Surrogate-model predictions

ML-r2SCAN+rVV10 predicts that Cu(100) deposited on Al(111) has a work of separation (WoS) of 3.2 J/m².
ML-r2SCAN+rVV10 gives Sb(0001) deposited on CdP₂(100) (remark: this method failed a lab check: work of separation) a work of separation (WoS) of 0.46 J/m².
ML-r2SCAN+rVV10 gives Pm-3m NdZn(100) on Fm-3m ZrB12(100) a work of separation (WoS) of 3.92 J/m².
ML-r2SCAN+rVV10 gives Al(100) deposited on MnPt(101) a work of separation (WoS) of 3.45 J/m².
ML-r2SCAN+rVV10 gives Sc₃InN(100) deposited on TaB(111) a work of separation (WoS) of 3.35 J/m².
ML-r2SCAN+rVV10 predicts that TaP(101) deposited on Mo₃B₂(100) has a work of separation (WoS) of 3.98 J/m².
ML-r2SCAN+rVV10 gives TaIr₃(100) deposited on CuAu(001) a work of separation (WoS) of 4.83 J/m².
ML-r2SCAN+rVV10 predicts that trigonal Si₃N₄(10-10) deposited on Bi₂Al₄O₉(010) has a work of separation (WoS) of 2.68 J/m².